Predictions of a model fitted to DFT for known or invented materials (not first-principles results)

ML-r²SCAN run on gold vanadium selenide (Au3VSe4) in I-4m2, tetragonal finished: isochoric specific heat at 298 K = 0.198 J/(g K)
ML-r2SCAN+rVV10 run on rubidium guanidinate in Pnma, orthorhombic finished: isochoric specific heat at 298 K = 0.709 J/(g K)
ML-r²SCAN run on calcium zinc oxide (Ca3ZnO4) in Cmmm, orthorhombic finished: isochoric specific heat at 298 K = 0.673 J/(g K)
ML-r2SCAN+U run on B3Ga3Cr2O12 in Ia-3d, cubic finished: isochoric specific heat at 298 K = 0.580 J/(g K)
ML-r²SCAN run on La2H2TeS in P-3m1, trigonal finished: isochoric specific heat at 298 K = 0.254 J/(g K)
ML-r²SCAN run on Ca2BiSbO6 in P-1, triclinic finished: isochoric specific heat at 298 K = 0.400 J/(g K)
ML-r²SCAN run on Na4Ra3Ge2N6 in C2/m finished: isochoric specific heat at 298 K = 0.322 J/(g K)
ML-r2SCAN+rVV10 run on cesium tin phosphide (CsSnP) in P63mc, hexagonal finished: isochoric specific heat at 298 K = 0.250 J/(g K)
ML-r2SCAN+U run on Ag2CoGeO4 in Pmn21 finished: isochoric specific heat at 298 K = 0.394 J/(g K)
ML-r2SCAN+rVV10 run on K2HBr in P1, triclinic finished: isochoric specific heat at 298 K = 0.545 J/(g K)
ML-r2SCAN+rVV10 run on MgC4N3H5Cl2 in P21/m, monoclinic finished: isochoric specific heat at 298 K = 0.960 J/(g K)
ML-r²SCAN run on Ac(CN2)Cl in P21/m, monoclinic finished: isochoric specific heat at 298 K = 0.313 J/(g K)
ML-r2SCAN+rVV10 run on Li2SnP6O18 in P1 finished: isochoric specific heat at 298 K = 0.686 J/(g K)
ML-r2SCAN+rVV10 run on Al-Be-Bi compound Al2BeBi2 in Ibam, orthorhombic finished: isochoric specific heat at 298 K = 0.232 J/(g K)
ML-r2SCAN+rVV10 run on mercury cadmium selenide (HgCd4Se5) in R3m, rhombohedral finished: isochoric specific heat at 298 K = 0.229 J/(g K)
ML-r²SCAN run on sodium palladium oxide (Na2PdO2) in Immm, orthorhombic finished: isochoric specific heat at 298 K = 0.559 J/(g K)
ML-r²SCAN run on Mg4Cu3Si3O12S in P-43n, cubic finished: isochoric specific heat at 298 K = 0.669 J/(g K)
ML-r²SCAN run on lanthanum pyrosilicate in P-1, triclinic finished: isochoric specific heat at 298 K = 0.432 J/(g K)
ML-r2SCAN+U run on GaSnSbO6 in Pnc2, orthorhombic finished: isochoric specific heat at 298 K = 0.403 J/(g K)
ML-r²SCAN run on AgCuIn2Pb2S8 in Imm2, orthorhombic finished: isochoric specific heat at 298 K = 0.302 J/(g K)
ML-r2SCAN+rVV10 run on actinium sulfide (AcS2) in C2/m, monoclinic finished: isochoric specific heat at 298 K = 0.248 J/(g K)
ML-r²SCAN run on barium zinc lanthanum oxide (BaZnLa2O5) in C2, monoclinic finished: isochoric specific heat at 298 K = 0.347 J/(g K)
ML-r²SCAN run on yttrium cobalt silicide (YCoSi2) in P21/m, monoclinic finished: isochoric specific heat at 298 K = 0.427 J/(g K)
ML-r2SCAN+rVV10 run on Sr4SnSe5 in I4 finished: isochoric specific heat at 298 K = 0.281 J/(g K)
ML-r²SCAN run on lanthanum mercury oxide (La2HgO4) in P-62m, hexagonal finished: isochoric specific heat at 298 K = 0.274 J/(g K)
ML-r²SCAN run on yttrium manganese silicide (YMn2Si2) in I4/mmm, tetragonal finished: isochoric specific heat at 298 K = 0.438 J/(g K)
ML-r2SCAN+U run on SrMn2Br6 in P-31m finished: isochoric specific heat at 298 K = 0.323 J/(g K)
ML-r²SCAN run on vanadium iron bismuth antimonide (V6Fe2BiSb3) in Pm, monoclinic finished: isochoric specific heat at 298 K = 0.280 J/(g K)
ML-r2SCAN+rVV10 run on Cs3OBr in Pm-3m finished: isochoric specific heat at 298 K = 0.246 J/(g K)
ML-r²SCAN run on KTaSb2O6 in P-3m1, trigonal finished: isochoric specific heat at 298 K = 0.357 J/(g K)
ML-r²SCAN run on TiNiSi in Pnma finished: isochoric specific heat at 298 K = 0.477 J/(g K)
ML-r²SCAN run on lanthanum protactinium carbide (LaPa3C4) in P4/mmm, tetragonal finished: isochoric specific heat at 298 K = 0.199 J/(g K)